These calculated values have been blurred a little, so none is exact

| compound | space group | case | functional | remark | result |
|---|---|---|---|---|---|
| corundum (Al2O3) | - | F_O-N_O pair | approximate HSE06 | - | location of ε(+2/+1) above the valence band edge 1 eV |
| zinc-blende ZnTe | - | V_Zn-V_Zn complex | approximate HSE06 | the host may rearrange around v_Zn–v_Zn(0); v_Zn–v_Zn can rearrange into a lower defect | binding energy (positive if they attract) (between neutral defects) 0.97 eV |
| wurtzite AlN | - | first-neighbour pair formed by Ge on the Al sublattice and Ge on the Al sublattice | approximate HSE06 | - | binding energy (positive if they attract) (Ge_Al(-1) + Ge_Al(+1) → Ge_Al–Ge_Al(0)) 0.33 eV |
| quartz-type GeO2 | - | Al on Ge's site next to Si on Ge's site | approximate HSE06 | - | transition level below conduction band (+1/0) 5.31 eV |
| silicon | - | Zn on Si's site next to interstitial Cu | approximate HSE06 | - | association energy for Zn_Si(-1) + Cu_i(+1) → Zn_Si–Cu_i(0) 1.38 eV |
| zinc-blende AlAs | - | Te on the As site next to an extra, interstitial H atom | approximate HSE06 | - | binding energy in the neutral charge state 2.42 eV |
| polar orthorhombic HfO2 | - | nearest-neighbour pair of a single N atom replacing O and the Si_Hf substitutional defect | approximate HSE06 | - | distance of the +3/+1 level below the conduction band 4.44 eV |
| MgO | Fm-3m | Ti_Mg-V_Mg pair | approximate HSE06 | - | binding energy (positive if they attract) (between neutral defects) 7.96 eV |